Surrogate-model predictions

1. P-4m2 InGaAs2(112) [zincblende (110)] on P4/nmm LaOCl(001): surrogate r2SCAN+rVV10 W_sep 0.2 J/m²
2. LaBO3(100)/NaMgF3(010) stack: surrogate r2SCAN+rVV10 W_sep 1 J/m²
3. Ta2B(001)/In(001) stack: surrogate r2SCAN+rVV10 W_sep 2.6 J/m²
4. DyH2(111)/Nb3Pt(111) stack: surrogate r2SCAN+rVV10 W_sep 2.8 J/m²